Q: What does an ML model of the study of adsorption in HSE06 (starting from r²SCAN+rVV10's structures) give for TiCoC2 (10-14) (R-3m, rhombohedral)?
A: The CO adsorption energy (HSE06) is -1.38 eV.

Q: What does ML-r2SCAN give for a neutral Te vacancy in SrAl2TeO6 (C2/c, monoclinic) (tellurium-rich environment)?
A: The defect formation enthalpy ΔHf is 6.53 eV.

Q: What does ML-r²SCAN0 give for RbBa4(PO4)3 (P63) (remark: without LO-TO splitting)?
A: The highest optical phonon frequency at Γ is 1151 cm^-1.

Task: estimate the ML-r2SCAN result for Lu3Cu3Sb4 (I-43d).
Answer: hole eff. mass 0.89 m0

Q: What does ML-r²SCAN+rVV10 with HSE06 band edges give for Fm-3m NaI(110) on Fm-3m CeO2(111)?
A: The band offset VBM(NaI) − VBM(CeO2) is 1.33 eV.

Task: estimate the ML-DD-RSH-CAM result for a native Nb interstitial in LuNbO4 (P2/c, monoclinic) (remark: further charges may be stable).
Answer: trap level Et − Ev (+1/0) 4.40 eV

Task: estimate the ML-r²SCAN+rVV10 result for 85.2Ga2O3–14.8ZrO2 glass (mol%) (remark: a learned potential made the glass).
Answer: density 5.26 g/cm³

Task: estimate the ML-r2SCAN result for Ra2SnOF6 (Cc, monoclinic).
Answer: ion-clamped dielectric constant 2.55